Output of a DFT surrogate for materials that may not exist (not calculations).

| Compound | Space group | Case | Method | Remark | Result |
|---|---|---|---|---|---|
| Pb(001)/Ti-terminated CaTiO3(010) (orthorhombic perovskite type) interface | - | - | ML-r²SCAN+rVV10 | this method failed a lab check | work of separation 0.50 J m-2 |
| In0.3125Ga0.6875Sb/AlSb, (001) orientation, at the in-plane lattice constant of Al0.8125Ga0.1875Sb | - | - | ML-HSE06 + SOC | this method failed a lab check | E_c(second layer) - E_c(first layer) 0.65 eV |
| B4H10Cl2FeO2 | C2/c | - | ML-HSE06 | - | high-frequency dielectric constant ε_∞ 2.50 |
| (10-1)-oriented Ca3AsN surface | P21/m | - | ML-r²SCAN | - | E_vac − E_VBM 2.71 eV |
| Ge2SiO6 | Ibam | - | ML-r²SCAN | - | effective mass of electrons 0.52 m_0 |
| Sb3PO6 | P-1 | (010) surface | ML-r²SCAN+rVV10 | - | E_vac − E_VBM 6.06 eV |
| (110)-oriented MnPd5Zn2 surface | I4/mmm | - | ML-PBEsol | - | work function 4.63 eV |
| NbSi2GeRu2 | P-3m1 | neutral missing Nb atom (v_Nb), niobium chemical potential at its upper limit | ML-r²SCAN | - | formation energy E_f 1.51 eV |
| (10-1)-oriented SrSc2Tl3IO9 surface | P-1 | - | an ML model of the study of adsorption in HSE06 (starting from r²SCAN's structures) | - | adsorption energy E_ads of F at the HSE06 level 0.69 eV |
| ScCu2SiPd12 | P4/mmm | - | ML-r²SCAN | - | K_0 176 GPa |
| β-Al1.25Ga0.75O3/β-Al0.75Ga1.25O3, (010) orientation, at the in-plane lattice constant of β-In0.25Ga1.75O3 | - | - | an ML model of a dielectric-dependent hybrid + SOC | this method failed a lab check | E_v(first layer) - E_v(second layer) -0.09 eV |
| Gd3NbO7 | Immm | - | ML-r²SCAN | - | estimated band-gap energy 3.01 eV |
| Sc3Cu5Pd2S10 | R32 | neutral missing Cu atom (v_Cu), copper chemical potential at its upper limit | ML-r²SCAN | - | formation energy E_f 0.75 eV |
| Sr2Ni | Fm-3m | - | ML-r²SCAN | - | resistivity ρ at 300 K 31.5 μΩ-cm |
| ZrO3 | P21/m | neutral O vacancy, O-rich | ML-HSE06+D3 | - | formation energy E_f 0.62 eV |
| Hf4TiGeC3 | Cm | - | ML-PBEsol | - | estimated band-gap energy 0.00 eV |
| (001)-oriented Na2Cu(SO4)2 surface | P-1 | - | ML-r²SCAN+U+rVV10 | - | E_vac − E_VBM 7.20 eV |
| Rb4Br3F | P2/c | - | ML-r²SCAN+rVV10 | - | shear modulus of elasticity 7.6 GPa |
| LiMg2TcO6 | I4/m | - | ML-HSE06 | - | estimated band-gap energy 2.37 eV |
| Cu2ZnSiS4 | Pmn21 | - | ML-r²SCAN | - | average linear thermal expansion coefficient at room temperature 9.8 ×10⁻⁶ K⁻¹ |
| Sc11Rh4Ga9 | Cmmm | - | ML-r²SCAN | - | plasma energy 2.77 eV |
| MgBeS2 | Cm | - | ML-r²SCAN | - | static ε_r 7.1 |
| (001)-oriented Ge2Te3 surface | C2 | - | ML-RPBE | - | E_ads(H) from RPBE 0.62 eV |
| Hf3Zr3Mo2N12 | P-1 | - | ML-r²SCAN | - | effective mass of holes 1.39 m_0 |
| Cs2KMoOF5 | I4mm | - | ML-r²SCAN | - | estimated band-gap energy 1.11 eV |
| ordered AgInSe1.5S0.5 | P21/c | In-on-Ag antisite (In_Ag) | ML-HSE06 | further charges may be stable | charge-state transition level (+1/0) referenced to the VBM 1.15 eV |
| PdTe(0001)/BaMoO4(101) interface, lattice match 2 | - | - | ML-r²SCAN+rVV10 with HSE06 band edges | this method failed a lab check | Φ_Bn 2.65 eV |
| NiGeN2 | Pna21 | Ni_i migration, ion charge: 2, path: the easiest | ML-r²SCAN on a learned potential's paths | - | migration energy barrier 0.76 eV |
| (100)-oriented KY2AuO5 surface | P4/mbm | from the bulk band edges | ML-r²SCAN | - | E_vac − E_VBM 3.71 eV |
| ordered Cd0.5Zn0.5SiP2 | I-4 | interstitial Cu (Cu_i) | an ML model of the study of a defect (r²SCAN, against HSE06's band edges) | further charges may be stable | defect formation energy (DFE) with E_F at the center of the band gap, under defect-favoring growth conditions 1.30 eV |
| NdMnO2Br | Cmcm | 300 K | ML-r²SCAN+U | - | isotopically pure lattice thermal conductivity 4.0 W m⁻¹ K⁻¹ |
| interface between YAu and ZnO(10-10) | - | - | ML-r²SCAN | - | interfacial energy γ -3.72 J m-2 |